However they are worded, all statements below give machine-learned estimates of the named method's results, not calculations or measurements. Some random noise has been added.

Result for a complex of an interstitial Cr atom and N occupying one Ge site at nearest-neighbour separation in germanium, ML-estimated HSE06 level, pair binding strength (energy by which the neutral pair lies below its separate neutral constituents): 3.50 eV.
The ML-estimated HSE06 result for the neutral complex binding energy of a defect pair in C with La on the C sublattice next to vanadium at an interstitial site is 5.4 eV.
The ML-estimated r2SCAN+rVV10 work of adhesion (energy per area to part the interface into relaxed surfaces, leaving the impurity where the energy is lower) for the CuZn(110)/CuAl2-type Ni2B(101) boundary decorated with B at 4.2 atoms per nm² (remark: this method has passed no lab check, and failed one on pairs that react) is 3.2 J/m².
The minimum segregation energy (interface minus semiconductor interior, at the most favourable site) that ML-estimated r2SCAN assigns to the Mg-on-Ge substitution at the plane of contact between Au (fcc) and Ge(110) (remark: an idealized interface) is -2.1 eV.
In the ML-estimated r2SCAN description of an overlayer of Pd(001) on RuO2(110) (rutile structure) with 9.2 C atoms per square nanometre at the buried interface (remark: not checked against measurements), the relaxed work of separation (impurity left on the energetically preferred surface) is about 1.5 J/m2.
Applied to H on the S sublattice with a single H adatom as its nearest neighbour in monolayer WS2, ML-estimated HSE06 gives the binding energy (energy released when two neutral defects form a neutral pair) as 2.07 eV.
The entry for the interface between Ni(111) and corundum-type Al2O3(11-20) containing C at a coverage of 0.57 ML (remark: not checked against measurements) records the ML-estimated r2SCAN relaxed adhesion energy (work per area to split the interface, minimized over which surface keeps the impurity) as about 0.0 J/m².
The ML-estimated HSE06 association energy (energy released on pairing, with all species neutral) for the first-neighbour pair formed by Mg at a site normally held by Si and Al on the Si sublattice in zircon, ZrSiO4 is -0.3 eV.
Method: ML-estimated HSE06; property: binding energy (drop in energy from two distant neutral defects to one neutral pair); structure: germanium with a single vanadium interstitial sitting right next to vanadium at a site normally held by Ge; value: about 2.0 eV.
For tetragonal SrTiO3 with Na at a site normally held by Ti sitting right next to a single O vacancy, the binding energy (separated minus paired, all defects neutral) at the ML-estimated HSE06 level of theory is 5.03 eV.
With the ML-estimated HSE06 functional, the defect binding energy (pair and separate parts all uncharged, positive means bound) for the Hf_Si substitutional defect directly beside Mo on a host lattice site in Si works out to about 2.3 eV.
[ML-estimated r2SCAN] The relaxed work of adhesion for an overlayer of Ag(001) on anti-anatase-type Mo2N(001) with an amount of B equivalent to 1/4 ML at the buried interface (remark: not checked against measurements) is 1.3 J/m².
Within ML-estimated r2SCAN, the interface segregation energy (referenced to the dopant inside the semiconductor, negative if the best interface site attracts it) for interstitial Nb at an interface site in the PtSn/Si(110) stack (remark: an idealized interface) comes to -1.9 eV.
Note on one W atom in an interstitial position sitting between the Pd2Ge film and the Si(111) surface (remark: an idealized interface): segregation energy per dopant atom with ML-estimated r2SCAN is -1.88 eV.
Our ML-estimated r2SCAN estimate of the energy of segregation (dopant at the optimal interface site minus dopant in the semiconductor) for H at an interstitial site sitting between the amorphous Al0.9Mg0.1O1.45 film and the SiGe(001) surface (remark: an idealized interface; a learned potential made the glass) is -1.4 eV.
If you need the work of adhesion (energy per area to part the interface into relaxed surfaces, leaving the impurity where the energy is lower) for W(110) on Mn5Si3-type Ti5Si3(10-10) with 9.2 S atoms per square nanometre where the two meet (remark: not checked against measurements), ML-estimated r2SCAN gives 1.0 J/m².
For Si on the Ge sublattice at the interface that Ge(001) forms with Hf2Cu (remark: an idealized interface), the interface segregation energy (referenced to the dopant inside the semiconductor, negative if the best interface site attracts it) expected from ML-estimated r2SCAN is -0.48 eV.
